formula; symmetry; case; method; remark; result
KSrLaBr6; Pm, no. 6; -; ML-hybrid DFT (HSE06); -; predicted band gap 5.28 eV
stack of two TiGeSe3 monolayers; -; -; ML-r2SCAN+rVV10; this method failed a lab check; work of separation 0.314 J/m²
Li2Mg2Al12V2Ru2O29; R3, no. 146; -; ML-r2SCAN+U; -; bulk modulus 217 GPa
HoNi10Si2; P4/nmm, no. 129; -; ML-DFT (PBEsol); -; resistivity at 300 K 30.1 μΩ cm
Mn2C; Pnnm; (120) surface; ML-r2SCAN+rVV10; -; work function 4.20 eV
a-Se0.85As0.09Sb0.06; -; -; ML-r2SCAN+D3; a learned potential made the glass; predicted gap without tail states 1.46 eV
crystalline Mo3WC4/a-Al2O3 stack, with 7 interfacial O atoms per nm²; -; -; ML-DFT (r2SCAN); a learned potential made the glass; unrelaxed work of separation 1.80 J/m²
InP–InAlAs (In fraction 0.8125) heterointerface, strained to InAs (001); -; -; ML-HSE06+SOC; this method failed a lab check; electron barrier from the first layer into the second -0.22 eV
TiB2 on CdS(0001); -; -; ML-r2SCAN with HSE06 band edges; this method failed a lab check; electron barrier -0.11 eV
Al10CdCu3Ru5Au5; P23, no. 195; -; ML-DFT (r2SCAN); -; shear modulus 68 GPa
Ba2AlSbTe2; Pnma, no. 62; (100) surface plane; ML-r2SCAN+rVV10; -; surface energy 0.50 J/m2
SrRh2Ge2; I4/mmm, no. 139; Ge and Rh on each other's sites, charge: 0; ML-DFT (r2SCAN); -; energy to exchange two nearby atoms 3.68 eV
amorphous Ti83Ta5Y7P5; -; -; ML-DFT (r2SCAN); a learned potential made the glass; formation energy -0.01 eV/atom
In2SrF8; C2/m, no. 12; -; ML-DFT (r2SCAN); -; predicted band gap 4.94 eV
Sc2GeH2; I4/mmm, no. 139; neutral scandium vacancy (V_Sc), Sc-rich; ML-DFT (r2SCAN); -; formation energy 3.06 eV
monolayer BiOBr on Cu(111); -; -; ML-r2SCAN+rVV10; -; unrelaxed work of separation 0.43 J/m²